Machine-learning estimates, not calculations

[surrogate r²SCAN+rVV10] LaMg2(110)/barium bismuthate (010) interface (remark: this method failed a lab check: work of separation): ideal work of separation = 3.68 J/m^2
[surrogate r²SCAN+rVV10] platinum(100)/niobium monoboride (111) interface: ideal work of separation = 5.67 J/m^2
[surrogate r²SCAN+rVV10] Imma BaAg2(121) on R-3m LaCuO2(01-12) (remark: this method failed a lab check: work of separation): ideal work of separation = 0.89 J/m^2
[surrogate r²SCAN+rVV10] Ag(001) on NbN(001) (rock salt structure) (remark: this method has passed no lab check, and failed one on pairs that react): ideal work of separation = 1.54 J/m^2